NaGa(SO4)2 (C2/m) by ML-r2SCAN shifted to the HSE06 gap -> static index of refraction (electronic only) 1.6
TiNbV2O6 (P1) by ML-r2SCAN+U shifted to the HSE06 gap -> static index of refraction (electronic only) 2.6
Li9Ti2O8(NO3) (P1) by ML-r2SCAN shifted to the HSE06 gap -> static index of refraction (electronic only) 1.8
Sr2GeOsW2O12 (I4/m) by ML-r2SCAN shifted to the HSE06 gap -> static index of refraction (electronic only) 2.1
Li2EuSiO4 (P3121) by ML-r2SCAN shifted to the HSE06 gap -> static index of refraction (electronic only) 1.8
BiI2Cl (C2/m) by ML-r2SCAN+rVV10 shifted to the HSE06 gap -> static index of refraction (electronic only) 2.4
TiNbInO6 (C2/m) by ML-r2SCAN shifted to the HSE06 gap -> static index of refraction (electronic only) 2.2
Tl3PbBr5 (P41) by ML-r2SCAN+rVV10 shifted to the HSE06 gap -> static index of refraction (electronic only) 2.3
Bi10Te2S3I10O5 (Pmmm) by ML-r2SCAN+rVV10 shifted to the HSE06 gap -> static index of refraction (electronic only) 3.0
Tl3PbF7 (Cm) by ML-r2SCAN+rVV10 shifted to the HSE06 gap -> static index of refraction (electronic only) 1.8
C18H28KN6O10 (P-1) by ML-r2SCAN+rVV10 shifted to the HSE06 gap -> static index of refraction (electronic only) 1.7
Ba6GaN5 (P63/mcm) by ML-r2SCAN shifted to the HSE06 gap -> static index of refraction (electronic only) 2.5
Zn3C2HfN6 (C2/m) by ML-r2SCAN shifted to the HSE06 gap -> static index of refraction (electronic only) 2.2
NaPaP2Se6 (P21/c) by ML-r2SCAN+rVV10 shifted to the HSE06 gap -> static index of refraction (electronic only) 2.6
Sc2InB3Se9 (P-3) by ML-r2SCAN+rVV10 shifted to the HSE06 gap -> static index of refraction (electronic only) 2.8
CsBi2F7 (Cmmm) by ML-r2SCAN shifted to the HSE06 gap -> static index of refraction (electronic only) 1.7
Li2AlNb2VO10 (I4/m) by ML-r2SCAN shifted to the HSE06 gap -> static index of refraction (electronic only) 2.1
C3H4ClCdN3S (P21/c) by ML-r2SCAN+rVV10 shifted to the HSE06 gap -> static index of refraction (electronic only) 1.8
O13H9AlBCl6N (P-1) by ML-r2SCAN+rVV10 shifted to the HSE06 gap -> static index of refraction (electronic only) 1.6
La2H4S (R-3m) by ML-r2SCAN shifted to the HSE06 gap -> static index of refraction (electronic only) 2.4
SrOsH5 (Cmcm) by ML-r2SCAN shifted to the HSE06 gap -> static index of refraction (electronic only) 2.4
Sr2PtO3 (Ama2) by ML-r2SCAN shifted to the HSE06 gap -> static index of refraction (electronic only) 2.2
Rb3SmZr2Tl2S8 (Fdd2) by ML-r2SCAN+rVV10 shifted to the HSE06 gap -> static index of refraction (electronic only) 2.3
Fr3SrLi3Zn3Po7 (C2/c) by ML-r2SCAN+rVV10 shifted to the HSE06 gap -> static index of refraction (electronic only) 2.6
TbCuTeO6 (P-31c) by ML-r2SCAN shifted to the HSE06 gap -> static index of refraction (electronic only) 2.1
Fr2KIrF6 (Fm-3m) by ML-r2SCAN shifted to the HSE06 gap -> static index of refraction (electronic only) 1.6
AlTeBr (Pmn21) by ML-r2SCAN+rVV10 shifted to the HSE06 gap -> static index of refraction (electronic only) 2.3
BaLaGaO4 (P21/m) by ML-r2SCAN shifted to the HSE06 gap -> static index of refraction (electronic only) 1.9
Bi2TeO6 (P321) by ML-r2SCAN shifted to the HSE06 gap -> static index of refraction (electronic only) 2.2
Ag2NbO3F (I4mm) by ML-r2SCAN shifted to the HSE06 gap -> static index of refraction (electronic only) 2.1
RbAg3I3Br (I-42m) by ML-r2SCAN+rVV10 shifted to the HSE06 gap -> static index of refraction (electronic only) 2.0
K2FeSe2 (Ibam) by ML-r2SCAN+rVV10 shifted to the HSE06 gap -> static index of refraction (electronic only) 2.1